Formula; Theory; Remark; Valence-band offset (first layer minus the second layer) [eV]
AlAs/SiGe (Ge fraction 0.03125) interface, (110) orientation, at the in-plane lattice constant of GaAs; ML-HSE06 with spin–orbit coupling; this method failed a lab check; -0.5
InGaAs (In fraction 0.8125)/HgZnTe (Hg fraction 0.0625) interface, (001) orientation, at the in-plane lattice constant of GaAs₀.₀₆₂₅Sb₀.₉₃₇₅; ML-HSE06 with spin–orbit coupling; this method failed a lab check; 0.1
AlGaN (Al fraction 0.1875)/In₀.₀₆₂₅Al₀.₃₁₂₅Ga₀.₆₂₅N interface, (0001) orientation, at the in-plane lattice constant of Al₀.₅₆₂₅Ga₀.₄₃₇₅N; ML-HSE06 with spin–orbit coupling; this method failed a lab check; 0.0
AlSb/In₀.₆₂₅Al₀.₁₈₇₅Ga₀.₁₈₇₅As₀.₄₃₇₅Sb₀.₅₆₂₅ interface, (001) orientation, at the in-plane lattice constant of In₀.₁₂₅Al₀.₈₇₅Sb; ML-HSE06 with spin–orbit coupling; this method failed a lab check; -0.2
In₀.₃₁₂₅Ga₀.₆₈₇₅As₀.₈₁₂₅Sb₀.₁₈₇₅/In₀.₁₈₇₅Al₀.₇₅Ga₀.₀₆₂₅As₀.₆₈₇₅Sb₀.₃₁₂₅ interface, (001) orientation, at the in-plane lattice constant of InP; ML-HSE06 with spin–orbit coupling; this method failed a lab check; 0.2
CdS₀.₃₇₅Se₀.₅₆₂₅Te₀.₀₆₂₅/CdMgSe (Cd fraction 0.6875) interface, (001) orientation, at the in-plane lattice constant of CdTe; ML-HSE06 with spin–orbit coupling; this method failed a lab check; 0.2
AlGaSb (Al fraction 0.3125)/InAlAs (In fraction 0.6875) interface, (001) orientation, at the in-plane lattice constant of In₀.₁₂₅Ga₀.₈₇₅As; ML-HSE06 with spin–orbit coupling; this method failed a lab check; 0.9
Ge/In₀.₀₆₂₅Al₀.₉₃₇₅As₀.₁₈₇₅P₀.₈₁₂₅ interface, (110) orientation, at the in-plane lattice constant of Zn₀.₄₃₇₅Mg₀.₅₆₂₅S; ML-HSE06 with spin–orbit coupling; this method failed a lab check; 1.7
InAlAs (In fraction 0.375)/InGaAs (In fraction 0.875) interface, (110) orientation, at the in-plane lattice constant of Ge; ML-HSE06 with spin–orbit coupling; this method failed a lab check; -0.5
InGaAs (In fraction 0.3125)/InGaP (In fraction 0.125) interface, (001) orientation, at the in-plane lattice constant of GaAs; ML-HSE06 with spin–orbit coupling; this method failed a lab check; 0.5
AlGaAs (Al fraction 0.0625)/In₀.₀₆₂₅Al₀.₅₆₂₅Ga₀.₃₇₅As₀.₃₇₅Sb₀.₆₂₅ interface, (110) orientation, at the in-plane lattice constant of GaSb; ML-HSE06 with spin–orbit coupling; this method failed a lab check; 0.0
GeSn (Sn fraction 0.125)/SiGe (Ge fraction 0.75) interface, (001) orientation, at the in-plane lattice constant of Si; ML-HSE06 with spin–orbit coupling; this method failed a lab check; 0.5